Estimated by a model fitted to DFT

rutile-type IrO₂(100) deposited on marcasite-type OsSb₂(010) by ML-estimated r²SCAN+rVV10 (remark: this method failed a lab check: work of separation) => work of separation 2.24 J/m²
rhombohedral Pd₂₀Te₇(01-12) deposited on cubic PtP₂(110) by ML-estimated r²SCAN+rVV10 (remark: this method failed a lab check: work of separation) => work of separation 2.28 J/m²
P-3m1 Pr2O2S(01-11) on P4/nmm LaCuOS(102) by ML-estimated r²SCAN+rVV10 => work of separation 1.01 J/m²
tetragonal SrNb₄O₆(001) deposited on CsCl-type TiRe(100) by ML-estimated r²SCAN+rVV10 => work of separation 2.03 J/m²
orthorhombic Y₃Ge₅(010) deposited on orthorhombic SrZnO₂(001) by ML-estimated r²SCAN+rVV10 (remark: this method failed a lab check: work of separation) => work of separation 1.58 J/m²
3C-Ag(100) deposited on tetragonal CuGaSe₂(103) by ML-estimated r²SCAN+rVV10 (remark: this method failed a lab check: work of separation) => work of separation 1.12 J/m²
hexagonal Nb₂GaC(0001) deposited on Cu3Au-type VIr₃(111) by ML-estimated r²SCAN+rVV10 => work of separation 5.86 J/m²
Pt₃Sn(111) on a TiB(101) (FeB type) substrate by ML-estimated r²SCAN+rVV10 (remark: this method has passed no lab check, and failed one on pairs that react) => work of separation 3.63 J/m²
tetragonal V₈N(100) deposited on L12-ordered CuAu₃(100) by ML-estimated r²SCAN+rVV10 => work of separation 4.28 J/m²
hexagonal TaB₂(10-11) deposited on tetragonal V₈N(100) by ML-estimated r²SCAN+rVV10 => work of separation 5.42 J/m²
Fm-3m Th(100) on Pnma CaSnO3(010) by ML-estimated r²SCAN+rVV10 (remark: this method failed a lab check: work of separation) => work of separation 4.66 J/m²
Pmmn Cu3Al(021) on Pnma SrCaSn(001) by ML-estimated r²SCAN+rVV10 (remark: this method failed a lab check: work of separation) => work of separation 1.73 J/m²
Pm-3n Nb3Pt(110) on Pnma Na2S5(001) by ML-estimated r²SCAN+rVV10 (remark: this method failed a lab check: work of separation) => work of separation 3.6 J/m²
monoclinic Ta₆S(100) deposited on orthorhombic YGe(001) by ML-estimated r²SCAN+rVV10 => work of separation 2.25 J/m²
CsCl-type YbPd(111) deposited on tetragonal Mo₂N(001) by ML-estimated r²SCAN+rVV10 => work of separation 2.88 J/m²
orthorhombic BaCu₂S₂(100) deposited on rhombohedral KHoS₂(0001) by ML-estimated r²SCAN+rVV10 => work of separation 0.63 J/m²
P4/mmm SrNb4O6(001) on P-3m1 PtS2(0001) by ML-estimated r²SCAN+rVV10 (remark: this method failed a lab check: work of separation) => work of separation 1.35 J/m²
orthorhombic CrB(021) deposited on orthorhombic SnS(100) by ML-estimated r²SCAN+rVV10 (remark: this method failed a lab check: work of separation) => work of separation 2.55 J/m²
wurtz-stannite Cu₂MgSiSe₄(010) deposited on orthorhombic AgCuS(001) by ML-estimated r²SCAN+rVV10 => work of separation 0.75 J/m²
TiSi₂(111) (Fddd) deposited on CsCl-type YAg(111) by ML-estimated r²SCAN+rVV10 => work of separation 2.56 J/m²
C2/m NbAs2(001) on I4/mmm WSi2(001) by ML-estimated r²SCAN+rVV10 => work of separation 3.52 J/m²
cubic In₂O₃(100) deposited on cubic SnTe(100) by ML-estimated r²SCAN+rVV10 => work of separation 1.46 J/m²
tetragonal Hf₃Si₂(111) deposited on cubic RuSi(110) by ML-estimated r²SCAN+rVV10 (remark: this method failed a lab check: work of separation) => work of separation 3.96 J/m²
hexagonal TiB₂(0001) deposited on rhombohedral La₂GeI₂(0001) by ML-estimated r²SCAN+rVV10 (remark: this method failed a lab check: work of separation) => work of separation 0.92 J/m²